C3H4AgN3 (Pna21); ML-r2SCAN+rVV10; shear modulus: 8.8 GPa